Estimates, from a fitted model

Key facts about the cobalt zinc oxide Co0.11Zn0.89O
• ML-estimated C12: 131 gigapascals
Key facts about Eu2Zr3Ga2 intermetallic
• ML-estimated C12: 69 gigapascals